Values estimated by a neural network for possibly hypothetical materials (not first-principles results).

ScB2/CdSe (0001) by ML-r²SCAN => interface energy -0.05 J/m^2
Ti (titanium) in P6_3/mmc, Mg at infinite dilution by ML-r²SCAN => solution energy relative to the elemental solute 0.65 eV
orthorhombic TaVO5 (101)/tetragonal BaO2 (001) heterojunction by ML-r2SCAN+rVV10 with HSE06 band edges => valence band discontinuity ΔEv (positive if higher in TaVO5) -2.58 eV
melt-quenched amorphous silicon phosphorus zirconium oxide (Si0.54P0.31Zr0.15O2.155) by ML-r2SCAN+rVV10 (remark: a learned potential made the glass) => volumetric mass density 2.69 g cm⁻³
SiO2 (101) (I-42d)/orthorhombic Na2PtO2 (011) heterojunction by ML-r2SCAN+rVV10 with HSE06 band edges => valence band discontinuity ΔEv (positive if higher in SiO2) -4.81 eV
sulfur in copper at 750 K by ML-r²SCAN => free energy of solute segregation to grain boundaries -0.95 eV
Pd (palladium), Sn at infinite dilution by ML-r²SCAN => solution energy relative to the elemental solute -2.04 eV
SrInGaO4 in Pnma by ML-r²SCAN => electron effective mass m* 0.32 m_0
Ta5C3 in Pbca by ML-r²SCAN => plasma frequency 2.74 eV
SrSi2PN5 in P2_12_12_1 by ML-HSE06 => estimated band gap 5.19 eV
YZrAsS5 in P212121 by ML-r²SCAN => mh* 1.47 m_0
RbUCl4 in C2/c by ML-r2SCAN+U+rVV10 => G 9.4 GPa
(001)-oriented RbMgAsO4·6H2O surface in Pmn2_1, from the bulk band edges by ML-r2SCAN+rVV10 => ionization potential (IP) 6.79 eV
InAs0.75P0.25/Si0.5Ge0.5 on GaAs(110) by ML-HSE06 with spin–orbit coupling (remark: this method failed a lab check) => valence band discontinuity ΔEv (positive if higher in InAs0.75P0.25) 0.08 eV
melt-quenched amorphous hafnium barium oxide (Hf0.83Ba0.17O1.83) by ML-r2SCAN with HSE06's shift (remark: a learned potential made the glass; this method failed a lab check) => estimated E_Tauc 5.53 eV
Ti6IrSnO in P4/nmm by ML-r²SCAN => estimated band gap 0.00 eV